Surrogate-model predictions

The N_{Ga}-C_{Ga} associate in GaN was studied in ML-estimated HSE06 (remark: shallow levels aren't counted), where its Ec − ε(+1/0) equals 0.8 eV.

The Na_{i}-In_{Zr} associate in baddeleyite (ZrO2) was studied in ML-HSE06 (remark: shallow levels aren't counted), where its Ec − ε(0/-2) equals 0.02 eV.

As on S's site next to Br on S's site in 2H-MoS2 (space group P63/mmc) was studied in surrogate HSE06 (remark: shallow levels aren't counted), where its Ec − ε(+1/0) equals 1.44 eV.

Within surrogate HSE06, B on Al's site next to Na on Al's site in wurtzite AlN (space group P63mc) (remark: shallow levels aren't counted) is found to have an Ec − ε(-1/-2) of 3.48 eV.

The Fe_{Zn}-Ca_{Ga} associate in ZnGaInO4 (space group #10) (ordered alloy structure) was studied in ML-estimated HSE06 (remark: shallow levels aren't counted), where its Ec − ε(0/-1) equals 0.38 eV.

Within surrogate HSE06, the Zr_{Y}-Fe_{Y} associate in cubic Y2O3 (space group #206) (remark: shallow levels aren't counted) is found to have an Ec − ε(+1/0) of 2.87 eV.

The V_{C}-Ge_{C} associate in cubic diamond (C) was studied in ML-HSE06 (remark: shallow levels aren't counted), where its Ec − ε(-1/-2) equals 2.26 eV.

The Ta_{Ga}-Ba_{Ga} associate in GaAs was studied in surrogate HSE06 (remark: shallow levels aren't counted), where its Ec − ε(0/-1) equals 0.14 eV.

The H_{i}-Sc_{Al} associate in sapphire (Al2O3) was studied in ML-predicted HSE06 (remark: shallow levels aren't counted), where its Ec − ε(+1/-1) equals 2.9 eV.

F on O's site next to Lu on Zr's site in HfZrO4 (space group Pc) (an ordered alloy) was studied in ML-predicted HSE06 (remark: shallow levels aren't counted), where its Ec − ε(0/-2) equals 0.18 eV.

Within ML-predicted HSE06, the V_{Sb}-O_{Sb} associate in GaSb (remark: shallow levels aren't counted) is found to have an Ec − ε(+2/0) of 0.64 eV.

Within ML-estimated HSE06, Al on Ca's site next to Hf on Ca's site in CaF2 (space group Fm-3m) (remark: shallow levels aren't counted) is found to have an Ec − ε(+2/+1) of 2.09 eV.